Estimates from a network trained on simulations for real and hypothetical materials (not first-principles results)

At the ML-r²SCAN+rVV10 level, monoclinic TaInOBr2Cl2 in C2 shows an electron effective mass m* of 1.08 mₑ.
At the ML-r²SCAN+rVV10 with HSE06 band edges level, the Na2Te(110)/cubic C(100) heterojunction shows a valence-band offset (Na2Te minus C) of -0.24 eV.
According to ML-r²SCAN+rVV10 with HSE06 band edges, 1L-SnS2 on an Ag(110) electrode (remark: this method failed a lab check) has an electron injection barrier of 0.14 eV.
According to ML-r²SCAN+rVV10, Si34.2Ba4.2O39.4N22.2 glass (remark: a learned potential made the glass) has a Young modulus of 104 GPa.
According to ML-HSE, monoclinic Be2ZrBa2F12 in C2 has an optical dielectric constant of 2.16.
At the ML-r²SCAN level, cubic Pd2Ir3La5 in I213 shows an incompressibility of 83 GPa.
According to ML-r²SCAN, Na9S3I2ClO21 in P4/nmm has a formation energy per atom of -1.56 eV/atom.
According to ML-r²SCAN, the (11-20) surface of RaGeF6 in R-3m (from the bulk band edges) has an ionization potential (IP) of 9.55 eV.
According to an ML model of a dielectric-dependent hybrid + SOC, the PbHfO3–PbTi0.5Hf0.5O3 heterointerface on BaSnO3(001) (remark: this method failed a lab check) has a valence-band offset (PbHfO3 minus PbHf0.5Ti0.5O3) of -0.03 eV.
At the ML-r²SCAN+U+rVV10 level, rhombohedral C3H3TlMnO6 in R3m (remark: without LO-TO splitting) shows a top zone-centre optical mode of 3064 cm⁻¹.
At the ML-r²SCAN+rVV10 with HSE06 band edges level, the BiOI(001)/BiOBr(001) heterojunction shows a valence-band offset (BiOI minus BiOBr) of 0.85 eV.
At the ML-r²SCAN with HSE06's shift level, arsenic-tellurium-sulfur glass (10 at.% As, 68 at.% Te and 22 at.% S) (remark: a learned potential made the glass; this method failed a lab check) shows an estimated optical band gap (Tauc) of 0.61 eV.